Estimated by a model fitted to DFT

At the surrogate r²SCAN+rVV10 level, La4Ti3O12 (10-14) [R-3] with a VRh3 (110) [Pm-3m] overlayer (remark: this method failed a lab check: work of separation) shows an ideal work of separation of 1.84 J m⁻².
According to surrogate r²SCAN+rVV10, an Y (0001)/N-terminated Ta2N (0001) (ε-Fe2N type) stack (remark: this method has passed no lab check, and failed one on pairs that react) has an ideal work of separation of 3.88 J m⁻².
At the surrogate r²SCAN+rVV10 level, Fm-3m Al(110) on Pm-3m PrHg(111) shows an ideal work of separation of 2.09 J m⁻².
According to surrogate r²SCAN+rVV10, a Ce (111)/Nb-terminated Nb2AlC (0001) (211 MAX type) stack (remark: this method has passed no lab check, and failed one on pairs that react) has an ideal work of separation of 3.44 J m⁻².
At the surrogate r²SCAN+rVV10 level, LuRh2 (111) [Fd-3m] with a TaS2 (0001) [P63/mmc] overlayer shows an ideal work of separation of 2.54 J m⁻².
At the surrogate r²SCAN+rVV10 level, a Co (0001)/SrHfO3 (001) (orthorhombic perovskite type) stack (remark: this method failed a lab check: a work of adhesion's change between two substrates) shows an ideal work of separation of 1.55 J m⁻².
At the surrogate r²SCAN+rVV10 level, Ca2AsI (0001) [R-3m] with an AlSb (111)B [F-43m] overlayer shows an ideal work of separation of 0.24 J m⁻².
At the surrogate r²SCAN+rVV10 level, I4/mcm Zr2Ni(101) on Pnma SrCaGe(001) (remark: this method failed a lab check: work of separation) shows an ideal work of separation of 1.52 J m⁻².